These calculated values have been blurred a little, so none is exact

formula, symmetry, case, functional, result
ferroelectric orthorhombic HfO2, -, Y substituting for Hf next to a H_i interstitial, approximate HSE06, "binding energy, neutral complex from neutral partners 4.77 eV"
monoclinic ZrO2, -, Al_Zr substitution paired with a Ge_Zr substitution, approximate HSE06, pair binding energy at total charge 0 0.53 eV
corundum (Al2O3), -, Hf_Al-H_i pair, approximate HSE06, complex binding energy for total charge 0 1.85 eV
wurtzite GaN, -, complex of B in place of one Ga atom and substitutional F on the N sublattice, approximate HSE06, binding energy (positive if they attract) (between neutral defects) 1.97 eV
Si, Fd-3m, "gallium migration by the interstitial mechanism, diamond-cubic, charge +1", approximate HSE06, hopping barrier for long-range diffusion (in all three dimensions) 1.61 eV